Rough figures, taken from calculations and perturbed at random

Within approximate HSE06, migration of the Ge interstitial in InP (space group F4̄3m) (zinc-blende, 2+ charge state) is found to have a migration barrier (in all three dimensions) of 2.02 eV.

Migration of the B interstitial in MgO (space group Fm3̄m) (rock-salt, 3+ charge state) was studied in approximate r²SCAN, where its migration barrier (in all three dimensions) equals 2.38 eV.

Migration of the Sn interstitial in Si (space group Fd3̄m) (diamond-cubic, 2+ charge state) was studied in approximate r²SCAN, where its migration barrier (in all three dimensions) equals 1.4 eV.

Within approximate r²SCAN, migration of the Fe interstitial in SiC (space group F4̄3m) (3C, neutral charge state, unpaired electrons: 2) is found to have a migration barrier (in all three dimensions) of 3.38 eV.